Surrogate-model predictions

With ML-r²SCAN+rVV10, we obtain for Sr (001) deposited on PtSi (011) (remark: this method has passed no lab check, and failed one on pairs that react) a work of separation of 2.19 J/m².

With ML-r²SCAN+rVV10, we obtain for Li2S (111) covered by PtS (100) a work of separation of 1.22 J/m².